Zn$_{9}$Au$_{2}$Sm in I4$_{1}$/amd; ML-DFT-r2SCAN; ρλ product along the least favorable axis 29 ×10⁻¹⁶ Ω m²
Be$_{2}$Pd$_{4}$VHf in Amm2; ML-DFT-r2SCAN; ρλ product along the least favorable axis 35 ×10⁻¹⁶ Ω m²
Zn$_{2}$GaRe$_{6}$ in P$\bar{6}$2m; ML-DFT-r2SCAN; ρλ product along the least favorable axis 20 ×10⁻¹⁶ Ω m²
Ga$_{7}$Sr$_{2}$Si in P$\bar{4}$m2; ML-DFT-r2SCAN; ρλ product along the least favorable axis 103 ×10⁻¹⁶ Ω m²
Y4PtSeS2 in R3m; ML-DFT-r2SCAN; ρλ product along the least favorable axis 39 ×10⁻¹⁶ Ω m²
InPd$_{8}$Se$_{2}$ in C2/m; ML-DFT-r2SCAN; ρλ product along the least favorable axis 25 ×10⁻¹⁶ Ω m²
BaCo9Si2 in I41/amd; ML-DFT-r2SCAN; ρλ product along the least favorable axis 26 ×10⁻¹⁶ Ω m²
Cd9Si2GeO3 in P4/nmm; ML-r2SCAN+rVV10; ρλ product along the least favorable axis 172 ×10⁻¹⁶ Ω m²